Surrogate-model predictions

| crystal | theory | remark | interfacial work of separation [J/m²] |
|---|---|---|---|
| Im-3m Ta(100)/P4/mmm PdHg(110) | estimated r²SCAN+rVV10 | - | 3.3 |
| Fm-3m ErSb(100)/P3_121 IrGe4(10-11) | estimated r²SCAN+rVV10 | - | 1.5 |
| I4/mcm TiSb2(112)/Imm2 Cu2GeTe3(121) | estimated r²SCAN+rVV10 | - | 1.1 |
| Fd-3m MgIn2S4(100)/P4/nmm Bi2OS2(001) | estimated r²SCAN+rVV10 | - | 0.3 |
| Pnma GdGaO3(001) on Fm-3m SnTe(110) | estimated r²SCAN+rVV10 | - | 0.5 |
| R3m GeTe(11-20)/I4/mmm Ba2PbO4(110) | estimated r²SCAN+rVV10 | - | 1 |
| Cu(111)/ZnF2(100) interface | estimated r²SCAN+rVV10 | this method has passed no lab check, and failed one on pairs that react | 0.5 |
| Pm-3m HoTl(110)/Fd-3m Ge(100) | estimated r²SCAN+rVV10 | this method failed a lab check: work of separation | 1.9 |
| Im-3m Li(110)/I4/mcm CuAl2(110) | estimated r²SCAN+rVV10 | - | 1.9 |
| P4/nmm SnO(001)/P4/mmm TlAlF4(001) | estimated r²SCAN+rVV10 | - | 0.3 |
| P6_3/mmc AlTi4N3(0001)/I4/mmm Pt2Si(101) | estimated r²SCAN+rVV10 | - | 4.4 |
| Pnnm FeAs2(010)/Pmc2_1 AlInN2(100) [wurtzite (11-20)] | estimated r²SCAN+rVV10 | - | 1.6 |
| P6/mmm YSi2(11-20)/Pbcn W2C(101) | estimated r²SCAN+rVV10 | - | 3.5 |
| P63/mmc Zr(10-11) on Fm-3m Ag(110) | estimated r²SCAN+rVV10 | - | 2.9 |
| Pm-3m LuPd(100)/P-6m2 TaN(10-10) | estimated r²SCAN+rVV10 | - | 3.3 |
| Pm-3m SrMg(110) on F-43m ZnSe(100) | estimated r²SCAN+rVV10 | this method failed a lab check: work of separation | 1.5 |